Surrogate-model predictions

Task: estimate the ML-r²SCAN+rVV10 result for a film of cubic Nb$_{3}$Pt(100) on rhombohedral indium monoselenide (0001) (remark: this method failed a lab check: work of separation).
Answer: ideal work of separation 1.86 J/m^2

Q: What does ML-r²SCAN+rVV10 give for a film of orthorhombic cesium peroxide (010) on trigonal CaO$_{2}$H$_{2}$(0001)?
A: The ideal work of separation is 0.35 J/m^2.

Q: What does ML-r²SCAN+rVV10 give for a film of A15 Nb$_{3}$Au(111) on tetragonal TaMoN(001)?
A: The ideal work of separation is 2.55 J/m^2.

Q: What does ML-r²SCAN+rVV10 give for a film of rhombohedral lanthanum aluminate (10$\bar{1}$1) on palmierite-type Ba$_{3}$P$_{2}$O$_{8}$(0001)?
A: The ideal work of separation is 0.93 J/m^2.

Task: estimate the ML-r²SCAN+rVV10 result for a film of tetragonal diplatinum silicide (112) on orthorhombic scandium(III) telluride (001) (remark: this method failed a lab check: work of separation).
Answer: ideal work of separation 1.42 J/m^2

Task: estimate the ML-r²SCAN+rVV10 result for a film of cubic tantalum carbide (100) on orthorhombic Sr$_{3}$GeO(010) (remark: this method failed a lab check: work of separation).
Answer: ideal work of separation 1.24 J/m^2

Q: What does ML-r²SCAN+rVV10 give for a film of orthorhombic Hf$_{3}$AlN(001) on hexagonal aluminum diboride (10$\bar{1}$1)?
A: The ideal work of separation is 3.32 J/m^2.

Q: What does ML-r²SCAN+rVV10 give for P6/mmm YbSi2(11-21) on P-3m1 SrMg2N2(10-11) (remark: this method failed a lab check: work of separation)?
A: The ideal work of separation is 0.99 J/m^2.